Compound & Space group & Case & Theory & Remark & Result \\
\hline
Cu$_{3}$AlSe$_{2}$I$_{2}$ & P$\bar{4}$m2 & - & ML-r²SCAN & - & predicted E$_{gap}$ 1.30 eV \\
a-In$_{55}$Se$_{31}$Te$_{14}$ & - & - & ML-r2SCAN+rVV10 & a learned potential made the glass & Young's modulus of elasticity 35.5 GPa \\
single-layer SnS/WSi$_{2}$ (110) & - & - & ML-r2SCAN+rVV10 with HSE06 band edges & this method failed a lab check & Schottky barrier height for electrons 0.79 eV \\
CdTi$_{4}$N$_{3}$ (0001) & P6$_{3}$/mmc & - & ML-r²SCAN & - & surface formation energy 1.56 J m⁻² \\
P & Cmce & dilute Y solute & ML-r2SCAN+rVV10 & - & enthalpy of solution from the pure element -1.27 eV \\
single-layer WSSe (S side down)/PdBi$_{2}$ & - & - & ML-r2SCAN+rVV10 with HSE06 band edges & this method failed a lab check & Schottky barrier height for electrons 0.26 eV \\
LiOH (001) on Cu$_{3}$AsS$_{4}$ (010), lattice match 2 & - & - & ML-r2SCAN+rVV10 with HSE06 band edges & - & valence band offset of LiOH with respect to Cu$_{3}$AsS$_{4}$ -0.89 eV \\
Hg$_{2}$(CO$_{3}$)F$_{2}$ & Pbcn & - & ML-HSE & - & predicted E$_{gap}$ 2.78 eV \\
Sc$_{3}$MgIr$_{4}$ (02$\bar{2}$1) & R$\bar{3}$m & - & ML-RPBE & - & H adsorption energy (RPBE) -0.87 eV \\
Ba3ZnRu2O9 & Pc & neutral O vacancy, O-rich & ML-r²SCAN & - & defect formation energy 3.15 eV \\
Cu$_{2}$WO$_{4}$ & P$\bar{1}$ & iron incorporated on the copper sublattice & ML-r2SCAN with HSE06 band edges & further charges may be stable & charge-state transition level (0/-1) referenced to the VBM 2.25 eV \\
Hf$_{2}$ScGe$_{2}$ (311) & Cmmm & - & ML-r²SCAN & - & r²SCAN adsorption energy of H -1.26 eV \\
V3Ir on O-terminated diamond(001) & - & - & ML-r2SCAN with HSE06 band edges & this method failed a lab check & Schottky barrier height for electrons 3.08 eV \\
Tb$_{6}$Zr$_{6}$N$_{11}$ (111) & Cm & - & ML-r²SCAN & - & E$_{vac}$ − E$_{F}$ 2.17 eV \\
a-Si$_{0.89}$Sc$_{0.11}$O$_{0.973}$N$_{0.648}$ & - & - & ML-r²SCAN & a learned potential made the glass & zero-frequency dielectric constant 6.92 \\
In (101) on MgWO$_{4}$ ($\bar{1}$11) (wolframite type) & - & - & ML-r2SCAN+rVV10 with HSE06 band edges & - & Schottky barrier height for electrons 0.46 eV \\
YCoAs$_{4}$ & P2/m & - & ML-r²SCAN & - & rigidity modulus 58 GPa \\
V3(O2)F13 & Pnma & - & ML-HSE & - & predicted E$_{gap}$ 3.36 eV \\
K$_{2}$Ba$_{2}$W$_{2}$S$_{8}$O$_{5}$ & P$\bar{1}$ & - & ML-r2SCAN+rVV10 & - & compression modulus 27.9 GPa \\
Hf$_{2}$S (10$\bar{1}$2) covered by Na$_{3}$AgO$_{2}$ (110) & - & - & ML-r2SCAN+rVV10 & this method failed a lab check & work of separation 3.05 J m⁻² \\
KB$_{3}$Se$_{5}$ & P2$_{1}$2$_{1}$2 & - & ML-r2SCAN and r2SCAN+rVV10 & - & static k value 6.8 \\
interface between Ti$_{3}$Ta and Al$_{2}$O$_{3}$, with 2 O/nm² at the interface & - & - & ML-r²SCAN & a learned potential made the glass & rigid work of separation 3.45 J m⁻² \\
Fm3̄m LiF (100) on a R3̄m LiCoO₂ (101̄4) substrate, lattice match 2 & - & - & ML-r2SCAN+rVV10 with HSE06 band edges & - & valence band offset of LiF with respect to LiCoO$_{2}$ -3.75 eV \\
In$_{8}$SeS$_{5}$Cl$_{6}$ & Cm & - & ML-r2SCAN+rVV10 & - & rigidity modulus 13.3 GPa \\
AlP/GaP0.875Sb0.125 on AlP(110) & - & - & ML-HSE06 + spin-orbit coupling & this method failed a lab check & conduction band offset of GaP$_{0.875}$Sb$_{0.125}$ with respect to AlP 0.45 eV \\
Li2BC9 & Amm2 & (100) surface & ML-RPBE & - & H adsorption energy (RPBE) 0.10 eV \\
Cs$_{2}$Tl$_{2}$SeS$_{3}$ & P$\bar{1}$ & neutral selenium vacancy defect, Se-rich limit & ML-r²SCAN & - & defect formation energy 1.01 eV \\
Na₃IrI₂Cl₆ & C2/m & - & ML-r2SCAN+rVV10 & - & predicted E$_{gap}$ 0.14 eV \\
MgCdGa$_{12}$O$_{20}$ & P2$_{1}$ & - & ML-r²SCAN & - & hole effective mass m$_{p}$* 6.6 m₀ \\
LaPd$_{7}$P$_{2}$ (107) & I4/mmm & - & ML-r²SCAN & - & surface formation energy 1.06 J m⁻² \\
Mg$_{3}$Sc$_{8}$Zn$_{2}$Ga$_{5}$Pt$_{2}$ & P$\bar{3}$m1 & - & ML-r²SCAN & - & free-carrier plasma frequency 2.33 eV \\
FeInIrS$_{5}$ & P3m1 & - & ML-r2SCAN+rVV10 & - & ΔE$_{f}$ -0.49 eV atom⁻¹ \\